# Surrogate-model predictions

We ran ML-r2SCAN on a (101̄) slab of Ta₉Nb₁₂Sn₂Mo₁₂Rh (P2₁/m) and found that its E_vac − EF is 4.10 eV. When V_Na in NaAs (P2₁/c) is calculated with ML-HSE06 (remark: further charges may be stable), the (-1/0) level relative to the valence band maximum is 0.08 eV. We ran ML-r²SCAN+rVV10 on the trigonal La₂O₃(0001)/rhombohedral GeTe(112̄0) interface (remark: this method failed a lab check) and found that its ideal work of separation is 0.59 J/m2. We ran ML-r²SCAN+rVV10 with HSE06 band edges on B3 AlSb(110) on a tetragonal InGaP₂(112) [zincblende (110)] substrate and found that its valence band step from InGaP₂ to AlSb is 0.34 eV. When Li₈O(O₂)₃ (P6̄m2) is calculated with ML-r²SCAN+U and HSE06, the εs is 9.0. We ran ML-HSE06 on a learned potential's paths on Ti migration by the vacancy mechanism in K2GdTi4BiO12 (P1) (charge: 2, path: the easiest) and found that its migration energy is 2.29 eV. We ran ML-r2SCAN on Sc₆IrSn₂ (P6̄2m) and found that its bulk elastic modulus is 81 GPa. When Rb₅MgInBr₁₀ (P6₃cm) is calculated with ML-r2SCAN, the high-frequency dielectric constant ε∞ (r2SCAN) is 2.82. We ran ML-r2SCAN on CoPtO3 (P21/c) and found that its formation energy per atom is -0.87 eV per atom. We ran ML-HSE06 on Sr₂Fe₂Ti₄O₁₃ (P321) and found that its predicted bandgap is 3.97 eV. We ran ML-HSEsol on HgGa₄Sb₄Te (Cm) and found that its predicted bandgap is 0.56 eV. We ran ML-r²SCAN+rVV10 on a learned potential's paths on migration of the S vacancy in CaSb₂S₄ (C2) (path: the easiest) and found that its migration energy is 0.61 eV.